Estimated by a model fitted to DFT

Within ML-estimated r2SCAN+rVV10, Pb(001)/PdSi(011) (remark: this method has passed no lab check, and failed one on pairs that react) is found to have a work of separation of 1.4 J/m².